Estimates for ideal, clean interfaces

Compound, Functional, Remark, Work of separation [J/m²]
MgAg(110)/CaBr₂(010) interface, ML-r2SCAN+rVV10, this method failed a lab check: work of separation, 0.3
Zr₅Te₆(101̄0)/CrI₃(0001) interface, ML-r2SCAN+rVV10, this method failed a lab check: work of separation, 0.29
XeF₂(101)/TeO₂(101) interface, ML-r2SCAN+rVV10, -, 0.25
YB₆(110)/ZrGe₂(021) interface, ML-r2SCAN+rVV10, -, 2.1